Machine-learning estimates, not calculations

compound  space group  case  theory  result
monoclinic HfO2  P21/c  Be on Hf's site next to Zr on Hf's site  ML-hybrid DFT (HSE06)  association energy (> 0 is attractive) for Be_{Hf}⁰ + Zr_{Hf}⁰ ⇌ (Be_{Hf}–Zr_{Hf})⁰ 0.14 eV
Si  -  substitutional zinc atom next to a substitutional silver atom (ZnSi–AgSi)  ML-predicted hybrid DFT (HSE06)  association energy (> 0 is attractive) for Ag_{Si}⁺ + Zn_{Si}⁰ ⇌ (Ag_{Si}–Zn_{Si})⁺ 1.73 eV
4H-SiC  P6₃mc  interstitial vanadium diffusion, q=+2  ML-estimated hybrid DFT (HSE06)  migration barrier 3.14 eV
β-Ga₂O₃  -  molybdenum at the gallium position next to iron at the gallium position (MoGa–FeGa)  estimated hybrid DFT (HSE06)  association energy (> 0 is attractive) for neutral pair from neutral constituents 0.1 eV
GaAs  -  rhenium at the gallium position next to nitrogen at the arsenic position (ReGa–NAs)  estimated hybrid DFT (HSE06)  association energy (> 0 is attractive) for N_{As}⁰ + Re_{Ga}⁻ ⇌ (N_{As}–Re_{Ga})⁻ 0.41 eV
HfSiO₄  I4₁/amd  yttrium at the silicon position next to niobium at the hafnium position (YSi–NbHf)  ML-estimated hybrid DFT (HSE06)  association energy (> 0 is attractive) for Nb_{Hf}⁻ + Y_{Si}⁻ ⇌ (Nb_{Hf}–Y_{Si})²⁻ -0.05 eV
zinc-blende SiGe  -  oxygen at the germanium position next to boron at the germanium position (OGe–BGe), an ordered alloy  ML-estimated hybrid DFT (HSE06)  association energy (> 0 is attractive) for B_{Ge}⁻ + O_{Ge}⁺ ⇌ (B_{Ge}–O_{Ge})⁰ 0.36 eV
GaP  F-43m  Ru migration by the interstitial mechanism, zinc-blende, charge +2  surrogate DFT (r2SCAN)  migration barrier 1.28 eV
wurtzite GaN  P63mc  Sn on Ga's site next to interstitial F  surrogate hybrid DFT (HSE06)  association energy (> 0 is attractive) for n-type limit, E_F = E_c 0.62 eV
YOF  R-3m  Mn migration by the vacancy mechanism, rhombohedral, on Y's site, paired with a vacancy of Y, charge -4  estimated DFT (r2SCAN)  migration barrier 2.68 eV
HfZrO₄  Pc  scandium at the zirconium position next to calcium at the hafnium position (ScZr–CaHf), an ordered alloy  ML-estimated hybrid DFT (HSE06)  association energy (> 0 is attractive) for Ca_{Hf}⁰ + Sc_{Zr}⁰ ⇌ (Ca_{Hf}–Sc_{Zr})⁰ 0.75 eV
AlN  -  Teᵢ migration, q=0  ML-hybrid DFT (HSE06)  migration barrier 1.48 eV